Estimates, from a fitted model

For each compound: ML-estimated volume per atom [Å³/atom]; ML-estimated melting temperature [K]; ML-estimated compression modulus [GPa]
Li₃K₂P₃O₁₀: 13.3 1100 37.6
PbO2Br3.84Cl0.16N4: 24 410 13.0
Co₄O₃: 10.3 1600 172
NbNaRbOF₅: 16.5 910 28.3
SnAlCs₂F₉: 16.6 970 33.8
Sn₀.₀₂Ga₀.₉₈N: 11.6 2200 196
CaO₂: 12.2 1700 109
Yb2ZrMnO6 (P21/c): 12.2 2200 157
Sn₆NaH₄SN₃O₃: 17.5 760 22.7
Ru₁₂O₅: 12.2 1600 254
FeO₄Se: 13.1 960 55
YbS₇Ag₂Bi₂: 23 1000 52
PbMgY₂ (#194): 27 1500 52
Cs₈BaS₅: 40 1000 16.5
SrYb₂Si₃Tc₄O₂₄: 14.2 1300 59
BaCe₂Zn₀.₉₂Cd₀.₀₈S₅: 24 1800 64